Estimated by a model fitted to DFT

cubic CdS(110)/Sb<sub>2</sub>Se<sub>3</sub>(100) junction; ML-r2SCAN+rVV10; work of separation 0.34 J/m²
Pt<sub>3</sub>Si(11-1)/Nb<sub>2</sub>GaC(0001) junction; ML-r2SCAN+rVV10; work of separation 5.35 J/m²
LaMg<sub>3</sub>(110)/Cu(110) junction; ML-r2SCAN+rVV10; work of separation 2.5 J/m²
P42/mnm MgH2(110) on Fm-3m AgBr(110); ML-r2SCAN+rVV10; work of separation 0.56 J/m²